Formula; Space group; Case; Method; Remark; Result
Mg2Ir2Sn; C2/c; -; ML-r2SCAN; -; bulk modulus B0 117 GPa
Y7ThN8; P4_332; -; ML-r2SCAN; -; formation enthalpy -1.93 eV per atom
rhombohedral Ga2O3(01-12)/cubic GaAs(100) stack, coincidence cell 2; -; -; ML-r2SCAN+rVV10 with HSE06 band edges; -; valence band discontinuity ΔEv (positive if higher in Ga2O3) -3.40 eV
a-B0.37Al0.27P0.2Si0.16O1.78; -; -; ML-r2SCAN+rVV10; a learned potential made the glass; tensile modulus 53 GPa
Ge5C2F2; P2_1/m; -; ML-r2SCAN+rVV10; -; estimated Eg 0.03 eV
scheelite TbVO4; -; S_O; ML-r2SCAN with HSE06 band edges; "further charges may be stable; 4f levels left out"; (+1/0) donor level above the valence band 1.72 eV
Sr3(BO3)Sb; P6_3/mmc; -; ML-r2SCAN+rVV10; -; formation enthalpy -2.61 eV per atom
ordered Mg0.2Cd0.8Se; I-4; (210) facet; ML-r2SCAN+rVV10; -; ionization potential (IP) 6.09 eV
a-Si0.21Sb0.03Te0.61Se0.15; -; -; an ML model of a learned potential; -; density ρ 4.55 g/cc
amorphous Ge40Zr34P26 oxide; -; -; ML-r2SCAN; a learned potential made the glass; static dielectric constant 9.0
a-B0.54La0.46O1.5; -; -; ML-r2SCAN+rVV10; a learned potential made the glass; tensile modulus 70 GPa
Cs6RbGeAs7S15; P1; -; ML-r2SCAN; -; shear elastic modulus 5.0 GPa
TiSi–BAs(001) interface; -; -; ML-r2SCAN; -; interfacial energy per unit area (γ_int) 1.10 J m⁻²
HgAl2O(BO3)2; R32; -; ML-r2SCAN; -; shear elastic modulus 27.7 GPa
SrSi–β-Ga2O3(001) interface; -; -; ML-r2SCAN; -; interfacial energy per unit area (γ_int) -2.74 J m⁻²
SrAt2; P-3m1; (0001) facet; ML-r2SCAN+rVV10; -; ionization potential (IP) 6.66 eV
bixbyite Gd2O3(110)/orthorhombic Ag2SiO3(001) stack; -; -; ML-r2SCAN+rVV10 with HSE06 band edges; 4f levels left out; valence band discontinuity ΔEv (positive if higher in Gd2O3) -0.80 eV
Ba3Lu gate electrode on amorphous ZrO2, interfacial oxygen 4.5 nm⁻²; -; -; ML-r2SCAN; "a learned potential made the glass; this method failed a lab check"; eWF 3.46 eV
Sc2Ga2O7; Imma; Ga_Sc; ML-HSE06; further charges may be stable; (+1/0) donor level above the valence band 0.70 eV
C10H8F4O6Pb; C2/c; N on O's site; ML-HSE06; further charges may be stable; (0/−1) acceptor level above the valence band 2.16 eV
CaYCuTeSe2; Cmcm; F_Se; ML-r2SCAN+rVV10 with HSE06 band edges; further charges may be stable; (+1/0) donor level above the valence band 1.38 eV
a-Sn0.06Ge0.18Te0.76; -; -; ML-r2SCAN+rVV10; a learned potential made the glass; tensile modulus 21.0 GPa
Al0.3125Ga0.6875N/ZnO heterostructure, (0001) orientation, at the in-plane lattice constant of Mg0.1875Zn0.8125O; -; -; ML-HSE06 with spin–orbit coupling; this method failed a lab check; conduction band discontinuity ΔEc (positive if higher in ZnO) -0.68 eV
(NH4)2MoS4; Pnma; -; ML-r2SCAN+rVV10; -; shear elastic modulus 9.5 GPa